| Formula | Symmetry | Case | Method | Remark | Result |
|---|---|---|---|---|---|
| a-Al₀.₄Si₀.₃₈Sr₀.₂₂O₁.₅₈ | - | - | ML-DFT-r2SCAN | a learned potential made the glass | per-atom formation energy -3.13 eV per atom |
| 1L MoSe₂/Cu(111) | - | - | ML-r2SCAN+rVV10 | - | unrelaxed W_sep 0.91 J/m2 |
| HfMn₄Nb(112̄0) | P6₃mc | - | ML-DFT-r2SCAN | - | ΔE_N* (r2SCAN) -2.48 eV |
| amorphous silicon titanium barium oxynitride (Ti/(Si+Ti+Ba) = 0.4, Ba/(Si+Ti+Ba) = 0.06, N/(N+O) = 0.33) | - | - | ML-r2SCAN+rVV10 | a learned potential made the glass | material density 3.38 g/cm³ |
| BaHf0.25Ti0.75O3/CaSnO3 on BaTiO3(001) | - | - | an ML model of a dielectric-dependent hybrid+SOC | this method failed a lab check | barrier height for electrons going from BaHf₀.₂₅Ti₀.₇₅O₃ to CaSnO₃ 0.57 eV |
| Sc₃Nb on a-ZrO₂ | - | - | ML-DFT-r2SCAN | a learned potential made the glass; this method failed a lab check | effective gate work function φm,eff 3.59 eV |
| a-Ge (mass density 3.044 g cm⁻³) | - | - | ML-r2SCAN+rVV10 | a learned potential made the glass | Young's modulus 131 GPa |
| amorphous Mo47Hf30Y23 oxide | - | - | ML-r2SCAN+rVV10 | a learned potential made the glass | Young's modulus 77 GPa |
| Dy₂N₉ScW₃ | P2₁/c | temperature: 300 | ML-DFT-r2SCAN | - | mean κ_lat at 300 K with no phonon–isotope scattering (r2SCAN phonon BTE) 4.2 W m⁻¹ K⁻¹ |
| BaCa₂O₃ | P3̄m1 | Li atom occupying a Ba lattice site (LiBa) | ML-DFT-HSE06 | further charges may be stable | (0/-) level relative to the valence band maximum 0.52 eV |
| GaNi₂Sc₃ | P4/mmm | - | ML-DFT-r2SCAN | - | shear modulus G 50 GPa |
| 1L HfSe₂/IrTe₂ | - | - | ML-r2SCAN+rVV10 with HSE06 band edges | this method failed a lab check | Schottky barrier to the conduction band 0.30 eV |